Neural-network predictions for possibly hypothetical materials (not first-principles results):

Zr3Ga4Ni9As2 in I-42m by ML-r²SCAN -> elastic modulus 185 GPa
SrSnAs2 in I-42d by ML-r²SCAN -> mh* along c 0.18 m₀
SrCu4In2 in I4/mcm by ML-r²SCAN -> figure of merit ρλ along the optimal transport axis 11 ×10⁻¹⁶ Ω m²
C7H7Cl3Te2 in Pc by ML-HSE06 -> estimated electronic band gap Eg with SOC included 2.6 eV
MgPd6Sb2 in P-62m by ML-r²SCAN -> interband contribution to ε2 at 3 eV 10
Ca6Mg5AlAgBi4 in P63/mmc by ML-r²SCAN -> real dielectric function ε1(633 nm) 6
Na(H3PO4)(H2PO4) in P21/c by ML-r²SCAN -> elastic modulus 30 GPa
AgAlBr3I in P1 by ML-r²SCAN+rVV10 -> energy offset between the first and second valence bands 0.04 eV
PtSeO in C2/m by ML-r²SCAN+rVV10 shifted to the HSE06 gap -> real part of the refractive index for E ∥ c at 589 nm 3.9
Ni3RuPd4 in P4mm by ML-r²SCAN -> universal anisotropic index 0.7
Ti12In5Ge4C6 in Pmmm by ML-r²SCAN -> average interband ε₂ between 800 and 2500 nm 31
Ba4Tb2Cd3S10 in Cmc21 by ML-HSE06 (remark: 4f levels left out) -> estimated lowest direct bandgap 2.8 eV
VCr2PaO6 in P1 by ML-r²SCAN+U -> density ρ 6.9 g/cm³
K7SmIrTa7O24 in C2 by ML-r²SCAN -> energy offset of the second conduction band from the first 0.2 eV
AgSbTe in F-43m by ML-r²SCAN -> figure of merit ρ0λ 23 ×10⁻¹⁶ Ω m²
La2Nb5Ni3B2 in P6mm by ML-r²SCAN (remark: probably metallic, and in good metals electrons carry most of the heat) -> minimum lattice thermal conductivity κ_min 0.9 W m-1 K-1